* glassy (In$_{2}$O$_{3}$)$_{0.5}$(B$_{2}$O$_{3}$)$_{0.286}$(SiO$_{2}$)$_{0.214}$: ML-r²SCAN+rVV10 (remark: a learned potential made the glass) dens. 5.10 g/cm³
* La<sub>4</sub>Sb<sub>3</sub>Se [P2/c, No. 13]: ML-r²SCAN+rVV10 predicted E<sub>gap</sub> 0.00 eV
* GaPO3ClF [P3]: ML-r²SCAN+rVV10 incompressibility 25.0 GPa
* face-centered cubic Pd, dilute Pt dopant: ML-r2SCAN meta-GGA enthalpy of dissolution of the solute from its elemental form -0.10 eV
* β-(Al<sub>x</sub>Ga<sub>1−x</sub>)<sub>2</sub>O<sub>3</sub> (x = 0.75)/β-Al<sub>0.5</sub>In<sub>0.25</sub>Ga<sub>1.25</sub>O<sub>3</sub> heterojunction on β-Al<sub>0.75</sub>Ga<sub>1.25</sub>O<sub>3</sub>(010): an ML model of a dielectric-dependent hybrid + SOC (remark: this method failed a lab check) CBO (second layer − the first layer) -1.34 eV
* AlRh/amorphous silica interface: ML-r2SCAN meta-GGA (remark: a learned potential made the glass) unrelaxed W<sub>ad</sub> 0.68 J/m^2
* Ti4Rh3Pd [Pmma]: ML-r2SCAN meta-GGA predicted E<sub>gap</sub> 0.00 eV
* CdGaInFeO<sub>6</sub> [R3, No. 146]: ML-r2SCAN meta-GGA G-modulus 64 GPa
* tantalum carbide (100)/1L tungsten diselenide junction: ML-r²SCAN+rVV10 with HSE06 band edges (remark: this method failed a lab check) E<sub>c</sub> − E<sub>F</sub> at the interface 0.33 eV
* Be2Ti3Nb2N4 [R-3m], (11-23) surface: ML-r2SCAN meta-GGA adsorption energy E<sub>ads</sub> of H at the r2SCAN level -1.05 eV
* titanium aluminide (101)/ditantalum boride (101) interface: ML-r²SCAN+rVV10 (remark: this method failed a lab check) ideal work of separation (W<sub>sep</sub>) 4.15 J/m^2
* Sc<sub>6</sub>PTe<sub>3</sub>S<sub>2</sub> [C2/m, No. 12]: ML-r2SCAN meta-GGA G-modulus 52 GPa
* HfLaN<sub>2</sub> [Fd-3m, No. 227]: ML-r2SCAN meta-GGA G-modulus 122 GPa
* TiCoSb<sub>2</sub>O<sub>8</sub> [Cmmm, No. 65]: ML-r²SCAN+U and HSE06 low-frequency dielectric constant 18.3
* ZnSiAs<sub>2</sub> [I-42d, No. 122], native arsenic interstitial (As<sub>i</sub>): ML-r²SCAN with HSE06 band edges (remark: further charges may be stable) transition level ε(+1/0) measured from the VBM 0.76 eV
* a-Ba<sub>16.2</sub>Ge<sub>13.8</sub>In<sub>6.1</sub>Ga<sub>4.5</sub>O<sub>59.5</sub>: ML-r2SCAN meta-GGA (remark: a learned potential made the glass) static relative permittivity 12.2
* amorphous Si70Ga20La10 oxide: an ML model of a learned potential dens. 2.88 g/cm³
* niobium diantimonide (10-1) on a rhombohedral alumina (0001) substrate, fit 2: ML-r²SCAN+rVV10 with HSE06 band edges (remark: this method failed a lab check) E<sub>c</sub> − E<sub>F</sub> at the interface 5.43 eV
* Rh2O3(II)-type Ga<sub>2</sub>O<sub>3</sub>, neutral oxygen-site vacancy (V<sub>O</sub>), O-rich limit: ML-r2SCAN meta-GGA E<sub>f</sub> 5.04 eV
* La<sub>4</sub>Er<sub>4</sub>N<sub>9</sub> (010) surface [Immm, No. 71]: ML-r2SCAN meta-GGA electron work function 3.18 eV
* a-Si<sub>24.6</sub>Al<sub>6.9</sub>Y<sub>6.9</sub>O<sub>44.3</sub>N<sub>17.2</sub>: ML-r²SCAN+rVV10 (remark: a learned potential made the glass) elastic modulus 123 GPa
* MgCd3S4 [P-43m], Na on Cd's site: an ML model of the study of a defect (r²SCAN+rVV10, against HSE06's band edges) (remark: further charges may be stable) defect formation energy E<sub>f</sub> (E<sub>F</sub> at midgap, most favorable chemical potentials) 0.68 eV
* CeScZnO<sub>4</sub> [R3, No. 146]: ML-r²SCAN+U electron effective mass m* 1.12 m0
* TlBC<sub>4</sub>N<sub>4</sub> [I4<sub>1</sub>/a, No. 88], temp. 300 K: ML-r2SCAN meta-GGA isotopically pure lattice thermal conductivity 0.82 W/m-K
* HfSiS/1L molybdenum diselenide junction: ML-r²SCAN+rVV10 with HSE06 band edges (remark: this method failed a lab check) E<sub>c</sub> − E<sub>F</sub> at the interface 0.98 eV
* CuIn<sub>2</sub> (10-12) surface [P6<sub>3</sub>/mmc, No. 194]: ML-r²SCAN+rVV10 electron work function 4.17 eV
* Cmcm Hf3AlN(001) on I-4 ZnAl2Te4(001), fit 2: ML-r²SCAN+rVV10 (remark: this method failed a lab check) separation work 1.76 J/m^2
* PdMo<sub>2</sub>Ta<sub>3</sub> [P4/mmm, No. 123]: ML-r2SCAN meta-GGA predicted E<sub>gap</sub> 0.00 eV
* amorphous Se51Ta34Al15 oxynitride with 11% N: ML-r2SCAN meta-GGA (remark: a learned potential made the glass) formation energy E<sub>f</sub> -2.17 eV per atom
* Sb<sub>3</sub>AsTe<sub>6</sub> [P2<sub>1</sub>/m, No. 11]: ML-r²SCAN and r²SCAN+rVV10 optical dielectric constant 23.6
* Ti5TaRh6 [Immm]: ML-r2SCAN meta-GGA G-modulus 77 GPa
* Mn<sub>2</sub>CaSrO<sub>6</sub> [P2<sub>1</sub>/m, No. 11], strontium on the calcium site (Sr<sub>Ca</sub>): ML-r²SCAN with HSE06 band edges (remark: further charges may be stable) transition level ε(+1/0) measured from the VBM 0.32 eV